{"compound": "amorphous Si0.8Ti0.2O1.6 on monolayer MoTe2", "method": "ML-r²SCAN with hybrid band edges", "remark": "a learned potential made the glass; this method failed a lab check", "electron barrier height [eV]": 1.35}
{"compound": "Co3RhZn4 intermetallic", "space_group": "P4/mmm", "method": "ML-r2SCAN", "bulk resistivity at room temperature [micro-ohm cm]": 9.5}
{"compound": "Hf0.63Al0.2Zr0.11Sn0.06OxNy glass (N/(N+O) = 0.49)", "method": "ML-r²SCAN with HSE06's shift", "remark": "a learned potential made the glass; this method failed a lab check", "estimated optical band gap Eg from the Tauc plot [eV]": 3.24}
{"compound": "InAlP (In content 6.25%)–InAlAs (In content 12.5%) heterointerface (substrate: InP(001))", "method": "ML-HSE06 + spin-orbit coupling", "remark": "this method failed a lab check", "VBO (In0.0625Al0.9375P relative to In0.125Al0.875As) [eV]": -0.23}
{"compound": "I-43d Sc4C3(110) on Pnma Sb2S3(100)", "method": "ML-r²SCAN+rVV10 with HSE06 band edges", "VBO (Sc4C3 relative to Sb2S3) [eV]": 1.26}
{"compound": "K2V4O11", "space_group": "C2/m", "system": "Tm on K's site", "method": "ML-HSE06", "remark": "further charges may be stable; 4f levels left out", "charge-state transition level (0/+1) referenced to the VBM [eV]": 3.10}
{"compound": "B0.96Mg0.04OxNy glass (N/(N+O) = 0.62)", "method": "ML-r2SCAN", "remark": "a learned potential made the glass", "low-frequency dielectric constant": 5.29}
{"compound": "Al7Ga3Sb6P4", "space_group": "Imm2", "method": "ML-r²SCAN+rVV10", "B0 [GPa]": 68}
{"compound": "Ge–SiSn (Sn content 3.125%) heterointerface (substrate: Si0.375Ge0.625(001))", "method": "ML-HSE06 + spin-orbit coupling", "remark": "this method failed a lab check", "CBO (Si0.96875Sn0.03125 relative to Ge) [eV]": -0.65}
{"compound": "B4H14Br6N2Pb", "space_group": "P2_1/c", "method": "ML-r²SCAN+rVV10", "CBM effective mass [m_0]": 0.68}
{"compound": "In0.25Ga0.75As0.5625P0.4375–GaAsP (P content 37.5%) heterointerface (substrate: AlAs0.375Sb0.625(001))", "method": "ML-HSE06 + spin-orbit coupling", "remark": "this method failed a lab check", "CBO (GaAs0.625P0.375 relative to In0.25Ga0.75As0.5625P0.4375) [eV]": 0.09}
{"compound": "amorphous As83Sr9Ta8 oxide", "method": "ML-HSE06", "remark": "a learned potential made the glass", "estimated Eg (with band tails) [eV]": 4.36}
{"compound": "Ag2ZnIn7 intermetallic", "space_group": "I4/mmm", "system": "(112) facet", "method": "ML-r2SCAN", "workfunction [eV]": 4.05}
{"compound": "AuIn2(111) contact to 1L WSSe (S side down)", "method": "ML-r²SCAN+rVV10", "work of separation without relaxation [J/m2]": 0.42}
{"compound": "tetragonal Ta2B(101)/cubic LaAlO3(110) junction", "method": "ML-r²SCAN+rVV10", "remark": "this method failed a lab check", "work of separation [J/m2]": 2.23}
{"compound": "MnCoAgGe2SeS7", "space_group": "P-1", "method": "ML-HSE06", "estimated electronic band gap [eV]": 0.83}
{"compound": "As62Sb12Se17Te9 glass", "method": "ML-HSE06", "remark": "a learned potential made the glass", "estimated electronic gap not counting tail states [eV]": 1.55}
{"compound": "Mg14ZrSe16", "space_group": "Imm2", "method": "ML-r²SCAN+rVV10", "B0 [GPa]": 55}
{"compound": "Cr/β-Ga2O3(010)", "method": "ML-r2SCAN", "interfacial energy σ [J/m2]": 1.85}
{"compound": "CaSnO3–CaTi0.75Ge0.25O3 heterointerface (substrate: SrTiO3(001))", "method": "an ML model of a dielectric-dependent hybrid + spin-orbit coupling", "remark": "this method failed a lab check", "VBO (CaSnO3 relative to CaTi0.75Ge0.25O3) [eV]": -0.77}
{"compound": "TlCu3Se2 (thallium copper selenide)", "space_group": "C2/m", "system": "(001) facet", "method": "ML-r2SCAN", "valence band maximum below the vacuum level [eV]": 3.40}
{"compound": "amorphous Ge30Te62Se8", "method": "ML-r2SCAN", "remark": "a learned potential made the glass", "low-frequency dielectric constant": 24.8}
{"compound": "Sn(100) in contact with rock salt-structured NaCl(001)", "method": "ML-r²SCAN+rVV10 with HSE06 band edges", "Ec − EF at the interface [eV]": 3.13}
{"compound": "BaHf(BS3)2", "space_group": "R-3", "method": "ML-HSE06", "estimated electronic band gap [eV]": 2.83}